Estimated by a model fitted to DFT

Formula & Symmetry & Case & Method & Remark & Result \\
\hline
4H-carborundum & - & Ta dopant on a C site adjacent to a B dopant on a C site & ML-predicted HSE06 hybrid DFT & - & association energy (positive if bound) for EF at the CBM 0.19 eV \\
cubic boron nitride & - & Sr dopant on a B site adjacent to a C dopant on a N site & surrogate HSE06 hybrid DFT & shallow levels aren't counted & E(2+/+) - E_VBM 0.62 eV \\
Sc2O3 & Ia-3 & Sn migration by the interstitial mechanism, bixbyite, charge +4 & estimated r2SCAN meta-GGA & - & migration barrier 2.14 eV \\
wurtzite AlN & P63mc & Br on N's site next to Sr on Al's site & ML-HSE06 hybrid DFT & - & association energy (positive if bound) for (Br_N-Sr_Al)^2+ formed from Br_N^2+ + Sr_Al^0 0.7 eV \\